# Properties predicted by machine learning for materials that may not exist (not first-principles results)

ML-r2SCAN meta-GGA run on CuSO4 [C2/c] finished: m_h* = 5.9 m₀
ML-r2SCAN meta-GGA run on GdSmFe2O6 [Pm], (010) surface (remark: 4f levels left out) finished: IP = 5.44 eV
ML-r2SCAN meta-GGA run on interface between ScNiGa2 and O-terminated diamond(110) finished: interfacial energy σ = -2.59 J/m^2
ML-HSE06 hybrid DFT run on (110) tetragonal BF3Mg3O3 surface [I4122, no. 98], from the bulk band edges finished: IP = 8.02 eV